Estimated by a model fitted to DFT

Crystal; Theory; Remark; Work of separation [J/m²]
Pbcn W2C(111) on P213 PtAl(100); ML-estimated r²SCAN+rVV10; -; 3.42
orthorhombic NiSi (001)/rhombohedral RbHoO2 (10-14) interface; ML-estimated r²SCAN+rVV10; this method failed a lab check: work of separation; 1.4
tetragonal Nb3Si2 (111)/trigonal HfS2 (0001) interface; ML-estimated r²SCAN+rVV10; this method failed a lab check: work of separation; 1.21
antiperovskite Ti3InN (100)/spinel ZnCr2O4 (100) interface; ML-estimated r²SCAN+rVV10; this method failed a lab check: work of separation; 4.21
Fm-3m InTe(100) on I-42d CuGaS2(110); ML-estimated r²SCAN+rVV10; this method failed a lab check: work of separation; 0.5
P-62m Pt2Ge(11-21) on Pm-3m ScPt3(111); ML-estimated r²SCAN+rVV10; -; 3.28
CrB-type TaB (010)/orthorhombic CoB (110) interface; ML-estimated r²SCAN+rVV10; -; 5.53
Pmmn Cu3Al(100) on P63/mmc Sr(10-10); ML-estimated r²SCAN+rVV10; -; 1.82
hexagonal LaZn5 (0001)/trigonal CaZn2P2 (0001) interface; ML-estimated r²SCAN+rVV10; this method failed a lab check: work of separation; 1.36
bcc Mo (110)/cubic CoAl (111) interface; ML-estimated r²SCAN+rVV10; -; 4.97
P-62m Pt2Ge(10-10) on I4/mcm Mo5Si3(110); ML-estimated r²SCAN+rVV10; -; 4.06
hexagonal Zn (0001)/orthorhombic BaAg2 (011) interface; ML-estimated r²SCAN+rVV10; -; 1.25